Formula & Space group & System & Theory & Remark & Result \\
\hline
Zn4Te3Se & P-43m & O_i & an ML model of the study of a defect (r2SCAN+rVV10, against HSE06's band edges) & further charges may be stable & defect's formation energy in mid-gap, under the growth that favours it 1.7 eV \\
YSc3S6 & Ia-3 & Y vacancy, in the growth that favours it most & ML-r2SCAN with HSE06 band edges & further charges may be stable & formation energy with Fermi level in mid gap 2.2 eV \\
Zn3ZrS5 & P31m & Al on Zr's site, in the growth that favours it most & ML-r2SCAN+rVV10 with HSE06 band edges & further charges may be stable & formation energy with Fermi level in mid gap 0.5 eV \\
ScCuSb2S5 & Cmc21 & F_S & an ML model of the study of a defect (r2SCAN+rVV10, against HSE06's band edges) & further charges may be stable & defect's formation energy in mid-gap, under the growth that favours it 1.0 eV \\
AlYO3 & R32 & Al_i, in the growth that favours it most & ML-r2SCAN with HSE06 band edges & further charges may be stable & formation energy with Fermi level in mid gap 1.9 eV \\
CaCd4Te5 & R3m & Sm_Cd, in the growth that favours it most & ML-r2SCAN+rVV10 with HSE06 band edges & further charges may be stable & formation energy with Fermi level in mid gap 1.0 eV \\
Zn3CdSe4 & P-43m & V_Zn, in the growth that favours it most & ML-r2SCAN with HSE06 band edges & further charges may be stable & formation energy with Fermi level in mid gap 1.2 eV \\
Ag2GeS3 & Cmc21 & vanadium substitutional on germanium & an ML model of the study of a defect (r2SCAN, against HSE06's band edges) & further charges may be stable & defect's formation energy in mid-gap, under the growth that favours it 0.3 eV \\
Cd4Te3Se & P-43m & N on Se's site, in the growth that favours it most & ML-r2SCAN+rVV10 with HSE06 band edges & further charges may be stable & formation energy with Fermi level in mid gap 2.8 eV \\
BeMgS2 & I-42d & Al_Be, in the growth that favours it most & ML-r2SCAN with HSE06 band edges & further charges may be stable & formation energy with Fermi level in mid gap -0.5 eV \\
V2O9Se2 & P21/c & Ni_V, in the growth that favours it most & ML-r2SCAN+rVV10 with HSE06 band edges & further charges may be stable & formation energy with Fermi level in mid gap 3.3 eV \\
Al5AgS8 & F-43m & P_S & an ML model of the study of a defect (r2SCAN, against HSE06's band edges) & further charges may be stable & defect's formation energy in mid-gap, under the growth that favours it 0.9 eV \\
Au3TlS2 & P-3m1 & Au_i, in the growth that favours it most & ML-r2SCAN+rVV10 with HSE06 band edges & further charges may be stable & formation energy with Fermi level in mid gap 0.8 eV \\
Ti6Li2O13 & C2/m & H_i, in the growth that favours it most & ML-r2SCAN with HSE06 band edges & further charges may be stable & formation energy with Fermi level in mid gap -0.2 eV \\
V2ZnO6 & C2/m & Si_V, in the growth that favours it most & ML-r2SCAN with HSE06 band edges & further charges may be stable & formation energy with Fermi level in mid gap 1.9 eV \\
GaRaAtO6 & P312 & V_O, in the growth that favours it most & ML-r2SCAN with HSE06 band edges & further charges may be stable & formation energy with Fermi level in mid gap 1.1 eV \\